Learned estimates of DFT results.

According to ML-r²SCAN, K2TiTeSe2 (space group Cmcm) has a hole eff. mass of 0.56 mₑ. According to ML-r²SCAN, Ca3TiO4·6H2O (space group R3) (remark: without LO-TO splitting) has an ω_max(Γ) of 3695 cm-1. At the ML-r²SCAN level, CdSeO3 (space group P21/c) shows a hole eff. mass of 4.3 mₑ. At the ML-r²SCAN+rVV10 with HSE06 band edges level, a zinc monovacancy in ordered Mg0.25Zn0.75Te (space group Pmn21) (at the chemical potential limit most favorable to the defect) (remark: further charges may be stable) shows an energy of defect formation with the Fermi level at the gap centre of 0.50 eV. At the ML-r²SCAN+rVV10 level, C2/c SrSiO3(10-1) on P63mc InN(10-10) (remark: this method failed a lab check) shows a W_sep of 1.01 J m-2. According to ML-r²SCAN, the interchange of one Ta atom and one Ga atom in La4Sc2Ta6Ga7 (space group C2/c) (charge: 0) has a close anti-site pair energy of 1.06 eV. At the ML-r²SCAN level, Y4Re5Ag10W5 (space group Amm2) shows a ΔEf of -0.03 eV atom⁻¹. According to ML-r²SCAN with hybrid band edges, amorphous Si0.9Ca0.1O1.9 on top of GaN (remark: a learned potential made the glass; this method failed a lab check) has a conduction band offset (CBO, the insulator minus the semiconductor) of 3.78 eV. At the ML-r²SCAN level, ordered Ba1.5Ca1.5Ag (space group I422) shows a ΔEf of -0.12 eV atom⁻¹. According to ML-r²SCAN with HSE06 band edges, α-Ga2O3(0001) with a Pd2Si overlayer (remark: this method failed a lab check) has a Schottky barrier Φn of 1.17 eV. According to ML-r²SCAN+rVV10 with HSE06 band edges, Pt(001) in contact with LaGaO3(010) (orthorhombic perovskite type) has a Schottky barrier Φn of 3.30 eV. At the ML-r²SCAN level, the (010) BaSc2(SeO3)4 surface (space group P-1) shows an ionization potential of 6.60 eV. According to ML-r²SCAN, the (01-18) surface of Zr3WC4 (space group R-3m) has an E_vac − EF of 3.54 eV. According to ML-r²SCAN+rVV10, Ag3TaF8 (space group P1) has an effective mass of electrons of 0.69 mₑ. According to ML-r²SCAN+rVV10 with HSE06 band edges, a hexagonal PbI2(0001) [4H polytype]/rhombohedral IrF3(11-20) junction has a valence band discontinuity ΔEv (positive if higher in the film) of -0.53 eV. According to ML-r²SCAN, Zr8Co17Al7 (space group Fm-3m) has a bulk elastic modulus of 153 GPa. At the ML-r²SCAN level, Ba2Th2Cd8Fe5Pt3 (space group P-4) shows a bulk elastic modulus of 70 GPa. According to ML-r²SCAN, Ti3Cu2Ni6IrPd8 (space group C2/c) has a shear modulus of 79 GPa. At the ML-r²SCAN level, Pd2Pt2Ag (space group Immm) shows a free-carrier plasma frequency of 5.06 eV. According to ML-r²SCAN, amorphous Co0.44Ni0.3B0.26 (remark: a learned potential made the glass; the modulus is about 15% above a fully relaxed glass's) has an E of 168 GPa. According to ML-r²SCAN on a learned potential's paths, barium vacancy migration in ordered Ba1.5Sr1.5Sc2P4 (space group Pmmm) (ion charge: 1, path: the easiest) has an Em of 1.02 eV. At the ML-PBEsol level, TiCuAuIn (space group F-43m) shows an estimated electronic band gap of 0.00 eV. At the ML-RPBE level, the (001) Ca4Ga3 surface (space group Pm) shows a RPBE adsorption energy of N of -0.87 eV. At the ML-r²SCAN level, Al3Cd9In3Ga (space group P1) shows a bulk elastic modulus of 54 GPa. According to ML-r²SCAN+rVV10, C4H16Al2N2S7P2 (space group C2/c) has a shear modulus of 6.7 GPa. According to ML-r²SCAN, CdBeO2 (space group I-42d) has a shear modulus of 61 GPa. At the ML-r²SCAN+rVV10 with HSE06 band edges level, a tetragonal Cu2S(101)/cubic BaF2(110) junction, coincidence cell 2 shows a valence band discontinuity ΔEv (positive if higher in the film) of 3.99 eV. According to ML-RPBE, the (110) Fe2RuGe surface (space group Fm-3m) has a RPBE adsorption energy of N of -0.54 eV. At the ML-r²SCAN level, Sr2PuZr3Ir2Pb3 (space group C2/m) shows a free-carrier plasma frequency of 1.68 eV. At the ML-r²SCAN+U level, Co3Cu3Nb2O16 (space group P1) shows an effective mass of electrons of 7.1 mₑ. According to ML-HSE06, Cu3TaNbO8 (space group P1) has an electronic part of the relative permittivity (εel) of 4.68. According to ML-r²SCAN, Na2AcGdMo4O16 (space group I-4) has an estimated electronic band gap of 3.99 eV.